Approximate values: calculated results with some random noise added.

For reference, the approximate hybrid DFT (HSE06) top of the highest hop in which the guest moves for the C–vacancy pair moving on the Ge sublattice in diamond-cubic Ge (doubly negative) is 2.36 eV.
Checked the approximate r2SCAN+rVV10 with HSE06 band edges hole barrier from the lower sheet into the upper for a HfNI/ZrS₃ van der Waals heterostructure (remark: this method failed a lab check: barrier for holes) and got -0.96 eV.
Note that the approximate DFT (r2SCAN) migration barrier (in all three dimensions) for the La–vacancy pair moving on the Ti sublattice in rutile TiO₂ (net charge -5) (remark: The guest and the vacancy have formal charges of one sign, so they may repel, and be kept together only by the definition) is 2.08 eV.
The approximate hybrid DFT (HSE06) prediction for the segregation energy (from the interior of In0.25Ga0.75N) of Cd substituting for Ga or In at the In₀.₂₅Ga₀.₇₅N/GaN(0001) interface (2.85·10¹⁴ at./cm²) (remark: a nearly equal site gives another shift) is 0.1 eV.
In this work, the segregation energy (from the interior of Si) for the Na interstitial at the interface between Si₀.₅Ge₀.₅ and the Si(001) substrate (1.69·10¹⁴ at./cm²) (remark: the alloy is an ordered stand-in) at the approximate hybrid DFT (HSE06) level is -0.32 eV.
At the approximate DFT (r2SCAN) level, the segregation energy (from the interior of Si) for B in place of Ge or Si at the interface of Ge on Si(001) (0.84×10¹⁴ per cm²) is -0.30 eV.
The approximate hybrid DFT (HSE06) functional places the binding energy (positive if they attract) (between neutral defects) for a pair made of a B dopant on a Si site and the F interstitial (B_Si–Fᵢ) in zinc blende Si₀.₅Ge₀.₅ (#216, compositionally ordered alloy) (remark: B_Si–F_i(0) can rearrange into a lower defect; B_Si–F_i can rearrange into a lower defect; B_Si(-1) can rearrange into a lower defect; F_i can rearrange into a lower defect) at 1.01 eV.
The approximate DFT (r2SCAN) data give the lowest energy found relative to the nearest pair (charge -2, 3.99 Å apart) for a pair made of a N dopant on an O site and a N dopant on an O site (N_O–N_O) in bixbyite Sc₂O₃ as -0.19 eV.
For reference, the approximate DFT (r2SCAN) segregation energy per defect for a Σ5(210) grain boundary in Rh with P in hole 1 is about -2.6 eV.
According to approximate hybrid DFT (HSE06), the migration barrier (in all three dimensions) for S migration by the interstitial mechanism in SrTiO3 (I4/mcm, tetragonal, charge 0) equals about 1.02 eV.
For reference, the approximate HSE06 with spin–orbit coupling electron barrier from the first layer into the second for the Al₀.₃₇₅In₀.₆₂₅P–Sn₀.₀₆₂₅Ge₀.₉₃₇₅ heterointerface, pseudomorphic on Ge(110) (remark: this method failed a lab check: barrier for electrons) is -0.26 eV.
For reference, the approximate DFT (r2SCAN) segregation energy at the deepest site for Al-doped Ru at 600 K is about -0.8 eV.
Within the approximate hybrid DFT (HSE06) approximation, the binding energy (positive if they attract) (P_Si(+1) + v_C(-2) → P_Si–v_C(-1)) for a pair made of a P dopant on a Si site and a missing C atom (P_Si–v_C) in 4H-SiC takes the value about 1.48 eV.
The unrelaxed work of separation obtained with approximate DFT (r2SCAN) for largely disordered Y3Tl on amorphous HfSiO4 (remark: a learned potential made the glass) is 3.66 J/m².
With the approximate DFT (r2SCAN) functional, the lowest energy found relative to the nearest pair (charge -1, 3.3 Å apart) for a pair made of a Be dopant on a Ga site and a S dopant on an O site (Be_Ga–S_O) in beta-Ga₂O₃ (#12) works out to about 0.5 eV.
The value we adopt for the approximate DFT (r2SCAN) segregation energy (from the interior of In0.25Ga0.75As) of nitrogen substituted for arsenic at the interface of In₀.₂₅Ga₀.₇₅As grown on GaAs(001) (1.56·10¹⁴ at./cm²) is 0.02 eV.
